Cd3CaH12Cl12O4 in P21 was studied in an ML model of an optimally tuned hybrid with spin-orbit coupling, where its estimated band gap E_g equals 6.98 eV.

Sm3WO9B in P63 was studied in ML-HSE (remark: 4f levels left out), where its estimated band gap E_g equals 4.87 eV.

Within ML-HSE, AgRbSbSO6 in Pn-3 is found to have an estimated band gap E_g of 0.90 eV.

Within ML-HSE, PuPdCd2O6 in C2/m is found to have an estimated band gap E_g of 2.06 eV.

Rb2NaAl3F12 in P21/m was studied in ML-HSE, where its estimated band gap E_g equals 9.38 eV.

Sr3Rb12SbBr19O in Cc was studied in ML-GW (G0W0@r²SCAN), where its estimated band gap E_g equals 5.64 eV.

In15Mg2Y3La6Sr4Te30 in P-1 was studied in ML-HSE, where its estimated band gap E_g equals 0.76 eV.

Within ML-HSE, Am4OBr6 in P63mc is found to have an estimated band gap E_g of 2.08 eV.

WPaKO6 in Imma was studied in ML-HSE, where its estimated band gap E_g equals 3.73 eV.

ZnBe2Si3As3P3 in I-42m was studied in ML-G0W0 with spin-orbit coupling, where its estimated band gap E_g equals 1.77 eV.

Within ML-HSE, Zr16AlGd15O56 in R-3m is found to have an estimated band gap E_g of 4.76 eV.

Within ML-G0W0 with spin-orbit coupling, In2K2B2TeO10 in Pna21 is found to have an estimated band gap E_g of 5.30 eV.

Zn6CO8 in Cmcm was studied in ML-HSE, where its estimated band gap E_g equals 2.95 eV.

Within ML-HSE, MoCr3Tl4F24 in P4332 is found to have an estimated band gap E_g of 2.09 eV.

La7AlFe8Li16O32 in C2 was studied in ML-HSE, where its estimated band gap E_g equals 3.65 eV.

Within ML-G0W0 with spin-orbit coupling, MgGe2O5 in C2 is found to have an estimated band gap E_g of 5.42 eV.